Estimated by a model fitted to DFT

{"compound": "4H-SiC", "system": "N_C–Na_i complex", "method": "ML-HSE06", "remark": "shallow levels aren't counted", "(2+/0) charge transition level above the VBM [eV]": 2.66}
{"compound": "polar orthorhombic HfO2", "space_group": "Pca21", "system": "N_O–Nb_Hf complex", "method": "surrogate HSE06", "remark": "shallow levels aren't counted", "(2+/0) charge transition level above the VBM [eV]": 1.59}
{"compound": "wurtzite AlN", "space_group": "P63mc", "system": "Ge on Al's site next to P on N's site", "method": "ML-estimated HSE06", "Eb ((Ge_Al-P_N)^{••} from Ge_Al^{•} + P_N^{•}, energy released on pairing) [eV]": -0.26}
{"compound": "α-Al2O3", "system": "F_O–S_O complex", "method": "surrogate HSE06", "Eb (neutral defects, energy released on pairing) [eV]": 0.54}
{"compound": "Si-I", "system": "S_Si–Li_i complex", "method": "ML-HSE06", "Eb (n-type limit, EF = Ec, energy released on pairing) [eV]": 0.78}
{"compound": "diamond-cubic Ge", "space_group": "Fd-3m", "system": "Na_i–O_i complex", "method": "ML-predicted HSE06", "Eb (EF = Ev + Eg/2, energy released on pairing) [eV]": 0.37}
{"compound": "β-Ga2O3", "system": "S_O–Se_O complex", "method": "ML-HSE06", "remark": "shallow levels aren't counted", "(2+/0) charge transition level below the CBM [eV]": 2.26}
{"compound": "α-quartz SiO2", "space_group": "P3221", "system": "Be_Si–K_i complex", "method": "estimated HSE06", "Eb (neutral defects, energy released on pairing) [eV]": 7.33}
{"compound": "alpha-SnO", "space_group": "P4/nmm", "system": "Al on Sn's site next to As on O's site", "method": "surrogate HSE06", "Eb ((Al_Sn-As_O)^{×} from Al_Sn^{•} + As_O′, energy released on pairing) [eV]": 0.68}
{"compound": "wurtzite GaN", "system": "As_N–F_N complex", "method": "ML-estimated HSE06", "Eb (EF = Ev + Eg/2, energy released on pairing) [eV]": 0.21}
{"compound": "β-Si3N4", "space_group": "P63/m", "system": "Cd on Si's site next to interstitial C", "method": "ML-predicted HSE06", "Eb ((Cd_Si-C_i)^{×} from Cd_Si′ + C_i^{•}, energy released on pairing) [eV]": 2.72}
{"compound": "monoclinic ZrO2", "space_group": "P21/c", "system": "Ba on Zr's site next to N on O's site", "method": "estimated HSE06", "remark": "shallow levels aren't counted", "(3+/2+) charge transition level below the CBM [eV]": 3.7}
{"compound": "InGaZnO4", "space_group": "P2/m", "system": "Si_Zn–Y_Zn complex, ordered alloy", "method": "surrogate HSE06", "remark": "shallow levels aren't counted", "(3+/+) charge transition level below the CBM [eV]": 0.04}
{"compound": "rhombohedral LaAlO3", "space_group": "R-3c", "system": "Ca on La's site next to interstitial Fe", "method": "ML-HSE06", "Eb ((Ca_La-Fe_i)^{•••} from Ca_La′ + Fe_i^{••••}, energy released on pairing) [eV]": 1.27}
{"compound": "rutile GeO2", "space_group": "P42/mnm", "system": "Ca on Ge's site next to interstitial N", "method": "surrogate HSE06", "Eb ((Ca_Ge-N_i)^{•••} from Ca_Ge^{•} + N_i^{••}, energy released on pairing) [eV]": 1.61}